IrSi deposited on AlN(0001) by ML-r2SCAN meta-GGA -> interface energy 2.04 J m⁻²
amorphous Ta68Zr18Co10Al4 oxide by ML-r²SCAN+rVV10 (remark: a learned potential made the glass) -> density 7.06 g/cm³